Task: estimate the ML-r2SCAN result for a (102̄)-oriented surface of monoclinic rubidium niobium oxide (RbNb₃O₈) (space group P2₁/c) (from the bulk band edges).
Answer: ionization energy 7.38 eV

Task: estimate the ML-r2SCAN result for tetragonal intermetallic NbRu (space group P4/nmm).
Answer: bulk modulus 237 GPa

Task: estimate the ML-r2SCAN with HSE06's shift result for amorphous B-Na-O (cation ratio B:Na = 57:43) (remark: a learned potential made the glass; this method failed a lab check).
Answer: predicted Tauc gap 6.19 eV

Task: estimate the ML-r2SCAN, from the Fermi surface result for Zr2Mn10CuPd11 (space group P3221).
Answer: mean plasma frequency 2.40 eV

Q: What does ML-r2SCAN give for Co5AlSi2 (space group Pbam)?
A: The predicted band gap is 0.00 eV.

Q: What does ML-r2SCAN give for a (102)-oriented surface of monoclinic sodium tantalum nitride (Na₂Ta₅N₈) (space group P2/m)?
A: The surface energy is 1.03 J/m2.

Task: estimate the ML-r2SCAN result for orthorhombic iron gallium boride (FeGaB) (space group Cmcm).
Answer: shear modulus 84 GPa

Task: estimate the ML-r2SCAN with HSE06's shift result for amorphous Ta-Ti-Ge-O (cation ratio Ta:Ti:Ge = 82:11:7) (remark: a learned potential made the glass; this method failed a lab check).
Answer: predicted Tauc gap 4.55 eV